Estimated by a model fitted to DFT

When the Hᵢ–Ti(Si) complex in silicon (Si) is calculated with ML-HSE06, the binding energy (positive if they attract) (Fermi level at mid-gap) is 0.44 eV. We ran ML-predicted HSE06 on the Naᵢ–B(Si) complex in zinc blende Si₀.₅Ge₀.₅ (ordered alloy) and found that its binding energy (positive if they attract) (B_Si(-1) + Na_i(+1) → B_Si–Na_i(0)) is 0.34 eV. When the Feᵢ–Li(Ga) complex in beta-gallium oxide (space group C2/m, no. 12) is calculated with ML-estimated HSE06, the binding energy (positive if they attract) (between neutral defects) is 5.6 eV. When interstitial Ga next to interstitial Li in wurtzite GaN (space group P63mc) is calculated with ML-HSE06, the binding energy (positive if they attract) (Ga_i(+1) + Li_i(+1) → Ga_i–Li_i(+2)) is -0.11 eV. We ran surrogate HSE06 on the In(Al)–C(O) complex in theta-alumina (space group C2/m, no. 12) and found that its binding energy (positive if they attract) (C_O(+4) + In_Al(0) → C_O–In_Al(+4)) is 0.4 eV. We ran surrogate HSE06 on the Y(Zn)–Hf(Zn) complex in zinc oxide (ZnO) and found that its binding energy (positive if they attract) (Hf_Zn(+2) + Y_Zn(+1) + e⁻ → Hf_Zn–Y_Zn(+2)) is -0.54 eV. When the Cuᵢ–N(O) complex in hexagonal lanthanum oxide is calculated with ML-estimated HSE06, the binding energy (positive if they attract) (N_O(+2) + Cu_i(+2) → N_O–Cu_i(+4)) is -0.17 eV. We ran ML-predicted HSE06 on the Oᵢ–Sc(Si) complex in quartz (silica) (space group P3₂21, no. 154) and found that its binding energy (positive if they attract) (Sc_Si(0) + O_i(+1) → Sc_Si–O_i(+1)) is 1.97 eV. We ran ML-HSE06 on the Bi(C)–B(C) complex in 3C-silicon carbide and found that its binding energy (positive if they attract) (between neutral defects) is 2.21 eV. When a vacancy of P next to interstitial Na in zinc-blende GaP (space group F-43m) is calculated with estimated HSE06, the binding energy (positive if they attract) (v_P(-1) + Na_i(+1) → v_P–Na_i(0)) is 0.88 eV. When an interstitial vanadium atom next to a substitutional Be impurity in carbon (C) (space group Fd3̄m, no. 227) is calculated with estimated HSE06, the binding energy (positive if they attract) (Be_C(0) + vanadium_i(+2) → Be_C–vanadium_i(+2)) is 4.41 eV. We ran ML-predicted HSE06 on the Tiᵢ–Si(Ti) complex in tetragonal strontium titanate (space group I4/mcm, no. 140) and found that its binding energy (positive if they attract) (Si_Ti(0) + Ti_i(+2) → Si_Ti–Ti_i(+2)) is 0.34 eV. We ran ML-estimated HSE06 on P on O's site next to Ti on Hf's site in HfO2 (space group Pca21) and found that its binding energy (positive if they attract) (P_O(+5) + Ti_Hf(0) → P_O–Ti_Hf(+5)) is 1.51 eV. When the Si(B)–C(N) complex in h-boron nitride (space group P6₃/mmc, no. 194) is calculated with estimated HSE06, the binding energy (positive if they attract) (C_N(-1) + Si_B(-1) → C_N–Si_B(-2)) is -0.38 eV. We ran ML-estimated HSE06 on the Nᵢ–Cuᵢ complex in cubic scandium oxide and found that its binding energy (positive if they attract) (Cu_i(+1) + N_i(-1) → Cu_i–N_i(0)) is 0.95 eV. When the Mg(Hf)–Mg(Hf) complex in hafnium silicate (HfSiO₄) (space group I4₁/amd, no. 141) is calculated with surrogate HSE06, the binding energy (positive if they attract) (Mg_Hf(-2) + Mg_Hf(-1) → Mg_Hf–Mg_Hf(-3)) is -0.1 eV.